Approximate values: calculated results with some random noise added.

Question: For indium occupying germanium or silicon sites at the interface of silicon grown on (001)-oriented Si₀.₇₅Ge₀.₂₅ (1.66×10¹⁴/cm²) (remark: the alloy is an ordered stand-in), what is the segregation energy relative to bulk silicon in approximate r²SCAN? Answer: -0.2 eV.
For Zn_Ge at the GaAs/Ge(001) heterointerface (0.78×10¹⁴/cm²), the approximate r²SCAN segregation energy relative to bulk germanium is about -0.78 eV.
The approximate r²SCAN prediction for the segregation energy relative to bulk silicon of substitutional In on Ge or Si sites at the Si₀.₇₅Ge₀.₂₅/Si(001) interface (0.84×10¹⁴/cm²) (remark: the alloy is an ordered stand-in) is about -0.09 eV.
We report the approximate HSE06 E(solute at interface) − E(solute in bulk AlAs) for magnesium substituted for aluminum or gallium at the interface between AlAs and the GaAs(001) substrate (1.56×10¹⁴/cm²) as 0.00 eV.
Applied to indium occupying germanium or silicon sites at the interface of silicon grown on (001)-oriented Si₀.₇₅Ge₀.₂₅ (0.83×10¹⁴/cm²) (remark: the alloy is an ordered stand-in), approximate r²SCAN gives the E(solute at interface) − E(solute in bulk Si₀.₇₅Ge₀.₂₅) as 0.07 eV.
For nitrogen occupying germanium or silicon sites at the interface of silicon grown on (001)-oriented Si₀.₇₅Ge₀.₂₅ (1.66×10¹⁴/cm²) (remark: another sort of site lies lower; the alloy is an ordered stand-in; a nearly equal site gives another shift), approximate r²SCAN gives the segregation energy relative to bulk silicon as about -0.12 eV.
If approximate r²SCAN is used for O as an interstitial at the interface of Si0.5Ge0.5 on Si(110) (0.6×10¹⁴ per cm²) (remark: the alloy is an ordered stand-in), the resulting E(solute at interface) − E(solute in bulk Si₀.₅Ge₀.₅) is 0.03 eV.
Evaluating the segregation energy relative to bulk silicon for substitutional Sn on Ge or Si sites at the Si₀.₇₅Ge₀.₂₅/Si(001) interface (1.69×10¹⁴/cm²) (remark: the alloy is an ordered stand-in) with approximate r²SCAN gives about 0.0 eV.
The segregation energy relative to bulk silicon for substitutional B on Ge or Si sites at the Si₀.₅Ge₀.₅/Si(001) interface (1.69×10¹⁴/cm²) (remark: the alloy is an ordered stand-in), according to approximate r²SCAN, is about -0.2 eV.
Entry for indium substituted for aluminum or gallium at the interface between AlN and the GaN(0001) substrate (0.71×10¹⁴/cm²): approximate r²SCAN E(solute at interface) − E(solute in bulk AlN) = 0.0 eV.
For the E(solute at interface) − E(solute in bulk Al₀.₂₅Ga₀.₇₅As) of Sb substituting for As at the Al₀.₂₅Ga₀.₇₅As/GaAs(001) heterointerface (1.56×10¹⁴/cm²), approximate HSE06 yields -0.11 eV.
Note on germanium substituted for aluminum or gallium at the interface between AlAs and the GaAs(001) substrate (0.78×10¹⁴/cm²): E(solute at interface) − E(solute in bulk GaAs) with approximate r²SCAN is about -0.02 eV.
The approximate r²SCAN number for the E(solute at interface) − E(solute in bulk In₀.₅Ga₀.₅P) of Bi substituting for P at the In₀.₅Al₀.₅P/In₀.₅Ga₀.₅P(001) heterointerface (1.55×10¹⁴/cm²) is 0.0 eV.
What does approximate HSE06 give for the E(solute at interface) − E(solute in bulk InP) of antimony substituted for arsenic or phosphorus at the interface between In₀.₅Al₀.₅As and the InP(001) substrate (1.43×10¹⁴/cm²)? -0.1 eV.
